Machine-learning estimates, not calculations

{"compound": "Cmcm HfTe5(010) on P63/mmc Ti3SiC2(0001)", "method": "ML-estimated r2SCAN+rVV10", "interfacial work of separation [J/m2]": 2.4}
{"compound": "orthorhombic Fe₃Al₂Si₄(021)/orthorhombic ZrGe₂(010) junction", "method": "ML-estimated r2SCAN+rVV10", "interfacial work of separation [J/m2]": 3.1}
{"compound": "F-43m ScNiBi(100) on P4/nmm BaZrN2(001)", "method": "ML-estimated r2SCAN+rVV10", "interfacial work of separation [J/m2]": 1.6}
{"compound": "tetragonal TaAs(101)/hexagonal MgB₂(0001) junction", "method": "ML-estimated r2SCAN+rVV10", "interfacial work of separation [J/m2]": 3.7}
{"compound": "tetragonal V₃B₂(100)/tetragonal Sr₂TiO₄(110) junction", "method": "ML-estimated r2SCAN+rVV10", "remark": "this method failed a lab check: work of separation", "interfacial work of separation [J/m2]": 2.1}
{"compound": "B2 PrHg(110)/B1 MgO(100) junction", "method": "ML-estimated r2SCAN+rVV10", "remark": "this method failed a lab check: work of separation", "interfacial work of separation [J/m2]": 0.6}
{"compound": "cubic MgAg(110)/cubic perovskite RbCaF₃(110) junction", "method": "ML-estimated r2SCAN+rVV10", "remark": "this method failed a lab check: work of separation", "interfacial work of separation [J/m2]": 0.7}
{"compound": "face-centered cubic Th(110)/chalcopyrite-type ZnSnSb₂(110) junction", "method": "ML-estimated r2SCAN+rVV10", "remark": "this method failed a lab check: work of separation", "interfacial work of separation [J/m2]": 2.3}
{"compound": "hexagonal YSi₂(101̄0)/orthorhombic RuGa₂(001) junction", "method": "ML-estimated r2SCAN+rVV10", "remark": "this method failed a lab check: work of separation", "interfacial work of separation [J/m2]": 2.5}
{"compound": "hexagonal TaSi₂(101̄0)/rhombohedral AgInO₂(011̄2) junction", "method": "ML-estimated r2SCAN+rVV10", "remark": "this method failed a lab check: work of separation", "interfacial work of separation [J/m2]": 2.3}
{"compound": "C49 ZrSi₂(010)/β-Co(100) junction", "method": "ML-estimated r2SCAN+rVV10", "interfacial work of separation [J/m2]": 4.9}
{"compound": "full-Heusler Co₂FeAl(110)/cubic Li₂S(110) junction", "method": "ML-estimated r2SCAN+rVV10", "remark": "this method failed a lab check: work of separation", "interfacial work of separation [J/m2]": 1.3}
{"compound": "P63/mmc Hf(10-11) on P63/mmc WSe2(0001)", "method": "ML-estimated r2SCAN+rVV10", "remark": "this method failed a lab check: work of separation", "interfacial work of separation [J/m2]": 1.6}
{"compound": "monoclinic TaSb₂(001)/cubic SrMg(110) junction", "method": "ML-estimated r2SCAN+rVV10", "interfacial work of separation [J/m2]": 2}
{"compound": "B2 TbZn(100)/C49 HfGe₂(010) junction", "method": "ML-estimated r2SCAN+rVV10", "interfacial work of separation [J/m2]": 3}
{"compound": "monoclinic HfTe₃(001)/cubic VN(100) junction", "method": "ML-estimated r2SCAN+rVV10", "interfacial work of separation [J/m2]": 1.1}